| Compound | Functional | Remark | Density [g/cm³] |
|---|---|---|---|
| a-Co-B-Ge (23 at.% B and 8 at.% Ge, balance Co) | ML-DFT-r2SCAN | a learned potential made the glass | 8.27 |